Compound, Space group, System, Method, Remark, Result
stack of two NbCdTe2 monolayers, -, -, ML-r2SCAN+rVV10, this method failed a lab check, separation energy per unit area 0.38 J/m^2
crystalline Mo3TiC4/a-ZrO2 gate stack, -, -, ML-r²SCAN, a learned potential made the glass, rigid work of separation 1.4 J/m^2
trigonal NaSrAg2Sn2, "P-3m1, no. 164", -, ML-r²SCAN, -, bulk resistivity at room temperature 22 μΩ cm
hexagonal In2FeNi7Pt2, "P6/mmm, no. 191", -, ML-r²SCAN, -, E_f -0.1 eV atom⁻¹
orthorhombic Cu5ZnTi4Ta4O24, "P222, no. 16", -, ML-HSE, -, predicted E_g 3.3 eV
stack of two TcSGa monolayers, -, -, ML-r2SCAN+rVV10, this method failed a lab check, separation energy per unit area 0.41 J/m^2
"YRh on Si(001), with segregated Se", -, -, ML-r²SCAN, -, interface energy -0.4 J/m^2
orthorhombic PbAl2O4, "Pna2_1, no. 33", "(100) surface, from the bulk band edges", ML-r²SCAN, -, IP 6.7 eV